Machine-learning estimates, not calculations

NbB2(10-11)/SrAs(10-10) interface
functional: estimated r²SCAN+rVV10
remark: this method failed a lab check: work of separation
work of separation W_sep: 1.74 J m-2

Pd4Se(001)/DyH2(110) interface
functional: estimated r²SCAN+rVV10
work of separation W_sep: 3.08 J m-2

Ni(111)/TiO2(001) (brookite structure) stack
functional: estimated r²SCAN+rVV10
remark: this method failed a lab check: a work of adhesion's change between two substrates
work of separation W_sep: 1.4 J m-2

ZrN(100)/BeO2H2(001) interface
functional: estimated r²SCAN+rVV10
remark: this method failed a lab check: work of separation
work of separation W_sep: 1.07 J m-2

Al(111)/C-terminated W2C(110) (ζ-Fe2N structure) stack
functional: estimated r²SCAN+rVV10
remark: this method has passed no lab check, and failed one on pairs that react
work of separation W_sep: 2.7 J m-2

Pb(100)/Cs2ZrCl6(100) interface
functional: estimated r²SCAN+rVV10
remark: this method failed a lab check: work of separation
work of separation W_sep: 0.18 J m-2

TaRu(101)/ScAl3(111) interface
functional: estimated r²SCAN+rVV10
work of separation W_sep: 3.54 J m-2

TiGa3(001)/Nb3Ge(111) interface
functional: estimated r²SCAN+rVV10
work of separation W_sep: 3.24 J m-2

Ti3AlN(111)/TaS2(0001) interface
functional: estimated r²SCAN+rVV10
work of separation W_sep: 2.72 J m-2

Pnma Ca3SiO(001) on Immm LiC(101)
functional: estimated r²SCAN+rVV10
work of separation W_sep: 1.13 J m-2

SrO(100)/InSbS3(001) interface
functional: estimated r²SCAN+rVV10
work of separation W_sep: 0.46 J m-2

Co2MnGa(100)/Ta3N5(001) interface
functional: estimated r²SCAN+rVV10
remark: this method failed a lab check: work of separation
work of separation W_sep: 2.85 J m-2